Neural-network predictions for materials that may not exist (not simulated directly)

Calculations on Er2Ir3Si5 in Ibam, #72 with ML-r2SCAN yield a hyperbolic bandwidth of 0.00 eV.